ML-DFT-HSE06 predicts that La32PN31 in No. 99 has an estimated band gap E_g of 0.7 eV.
ML-DFT-HSE06 gives an O-on-F antisite defect in Mg2(AuO3)F in No. 62 (remark: further charges may be stable) a trap level E_t − E_v (0/-) of 1.3 eV.
ML-r2SCAN+rVV10 with HSE06 band edges predicts that CaS (100) [Fm-3m] deposited on PtS (001) [P4_2/mmc], fit 2 has a valence-band edge of the film above that of the substrate of 0.1 eV.
ML-r2SCAN with HSE06 band edges predicts that Sc2Sb on top of InP (001) (remark: this method failed a lab check) has an electron Schottky barrier of 0.1 eV.
ML-r2SCAN+rVV10 predicts that Mg (10-10)/single-layer MoSe2 has an unrelaxed W_sep of 0.5 J/m^2.
ML-DFT-r2SCAN predicts that the manganese thorium carbide Mn3Th10C13 in No. 194 has a rigidity modulus of 80 GPa.
ML-DFT-HSE06 predicts that In at the Cd position in copper cadmium tin telluride Cu2CdSnTe4 in No. 31 (remark: further charges may be stable) has a trap level E_t − E_v (0/-) of 0.8 eV.
ML-r2SCAN+rVV10 gives Sn4SiAs6 in Cc an unscreened plasma frequency of 0.6 eV.
ML-DFT-r2SCAN predicts that the radium tungsten molybdenum oxide Ra2WMoO8 in No. 82 (at 300 K) has a lattice contribution to thermal conductivity in the isotopically pure limit of 2.0 W/(m K).
ML-DFT-r2SCAN predicts that Ca4Be12Te9Se3S4 in No. 1 has an E_f of -1.0 eV/atom.
ML-DFT-r2SCAN gives a (131)-oriented MgZn8CuPt4Au8 surface in No. 12 an electron work function of 4.8 eV.
ML-r2SCAN+rVV10 gives monolayer MoTe2 on Ag(110) an unrelaxed W_sep of 0.8 J/m^2.